Estimated by a model fitted to DFT

ML-predicted r2SCAN+rVV10 predicts that a Ta3AlC2 (0001)/LaSeF (10-12) junction (remark: this method failed a lab check: work of separation) has a work of separation of 1.9 J/m^2.

ML-predicted r2SCAN+rVV10 predicts that a LaRh (001)/MgH2 (110) junction (remark: this method failed a lab check: work of separation) has a work of separation of 1.4 J/m^2.

ML-predicted r2SCAN+rVV10 gives a Ti5Si4 (100)/Mo3Ga (111) junction a work of separation of 4.6 J/m^2.